Estimates, from a fitted model

Columns: ML-estimated polycrystalline shear modulus [GPa]; ML-estimated melting point [K]; ML-estimated heat of formation [eV/atom]; ML-estimated volume per atom V₀ [Å³]
FeBH10Hf2 = 50 1056 -0.29 7.2
K2Ge2Bi8Te11 = 17 820 -0.31 34
Mn2.43Fe0.47Ca0.096Sr0.024Al1.98Si3O12 = 100 1698 -2.9 9.8
I2O7 = 24 465 -0.14 14.4
Ga0.4Al0.4Co6.32W0.88 = 90 1479 -0.08 11.6
SnZn2 = 26 602 -0.01 21
Ni2SnZn3 (Fd-3m) = 53 1070 -0.25 14.6
K0.92Cs0.08 = 1.0 353 -0.02 79
Zn0.74Fe0.18Mg0.08Al1.94Cr0.05O4 (Fd-3m) = 100 2082 -3.0 9.6
Mg3Sb1.4925Bi0.4975Te0.003Se0.007 = 15 1223 -0.46 27
HfO = 130 2887 -2.8 12.1
Ga2SC = 68 1559 -0.40 15.9
Ti2CoC = 90 1910 -0.59 12.3
Nb0.85La0.15 = 31 1889 0.04 21
Sn2.41Ni4Sb9.59 = 40 941 -0.21 23
Cu3Li2V2Cl4O7 = 21 939 -1.7 14.8